Estimates from a network trained on simulations for materials that may not exist (not first-principles results):

Zn4Mg4Ba (#87) was studied in ML-r2SCAN, where its Poisson ratio equals 0.316.

Within ML-r2SCAN, Sn5Rh4Zn (P4/mmm) is found to have a Poisson ratio of 0.371.

Within ML-r2SCAN, V4Ge3Cr (#123) is found to have a Poisson ratio of 0.206.

Within ML-r2SCAN, Ta3Zr9Y2La3N11 (#11) is found to have a Poisson ratio of 0.254.

Within ML-r2SCAN, Rh4TiLa2Sb3 (#115) is found to have a Poisson ratio of 0.376.

Within ML-r2SCAN, Ti6Si2Se (#189) is found to have a Poisson ratio of 0.272.

Within ML-r2SCAN, Pd4Sc7La (#164) is found to have a Poisson ratio of 0.346.

Within ML-r2SCAN, Y4Co3Mg (Immm) is found to have a Poisson ratio of 0.271.

Within ML-r²SCAN+rVV10, BAsSe3 (P21/m) is found to have a Poisson ratio of 0.281.

Within ML-r2SCAN, InMgMo2 (#123) is found to have a Poisson ratio of 0.293.

Within ML-r2SCAN, PtPdBi8Ni2 (#123) is found to have a Poisson ratio of 0.357.

Within ML-r2SCAN, CuCeKTe4 (#129) is found to have a Poisson ratio of 0.279.

Within ML-r2SCAN, Sr2PtIn2 (C2/m) is found to have a Poisson ratio of 0.327.

Within ML-r2SCAN, Al3Pt2NiSc2Hf (#38) is found to have a Poisson ratio of 0.329.

Ti11GaCoSe2S (P4/mmm) was studied in ML-r2SCAN, where its Poisson ratio equals 0.268.

Within ML-r2SCAN, NiCu3Pt8 (#123) is found to have a Poisson ratio of 0.347.

Al3MoSr (#221) was studied in ML-r2SCAN, where its Poisson ratio equals 0.249.

Within ML-r²SCAN+rVV10, Zn4HgS5 (#160) is found to have a Poisson ratio of 0.329.

Within ML-r2SCAN, ZnPdRhTi (#216) is found to have a Poisson ratio of 0.426.

Within ML-r2SCAN, AlPdTi2 (#123) is found to have a Poisson ratio of 0.342.

Within ML-r2SCAN, Tb2Co4B4PdC (#139) is found to have a Poisson ratio of 0.262.

Within ML-r2SCAN, Sc4Al3Tc2Pd3 (Pmmn) is found to have a Poisson ratio of 0.327.

Ni6UBaP2O18 (#198) was studied in ML-r²SCAN+U, where its Poisson ratio equals 0.294.

Within ML-r2SCAN, Ba3Ge5 (Cmcm) is found to have a Poisson ratio of 0.230.

Within ML-r²SCAN+U, Ge3Hf3U2O16 (#1) is found to have a Poisson ratio of 0.302.

Al4Cr2Mg (#139) was studied in ML-r2SCAN, where its Poisson ratio equals 0.182.

Co5Zn (P-62m) was studied in ML-r2SCAN, where its Poisson ratio equals 0.323.

Within ML-r2SCAN, Nb5SiRu6 (Immm) is found to have a Poisson ratio of 0.347.

Al5Zn2Hf (#12) was studied in ML-r2SCAN, where its Poisson ratio equals 0.281.

Within ML-r2SCAN, NbBa5N4F2 (#38) is found to have a Poisson ratio of 0.335.

Within ML-r2SCAN, HgAs2 (#12) is found to have a Poisson ratio of 0.308.

V2NbB6 (#191) was studied in ML-r2SCAN, where its Poisson ratio equals 0.177.